# Neural-network predictions (not calculations)

With ML-r2SCAN+U, we obtain for SbOF (antimony(III) oxyfluoride) (No. 12) (at 300 K) an isotopically pure lattice thermal conductivity of 2.72 W m⁻¹ K⁻¹.
Calculations on Sn2Sb2O (I4/mmm) with ML-r²SCAN yield a shear modulus of 18.1 GPa.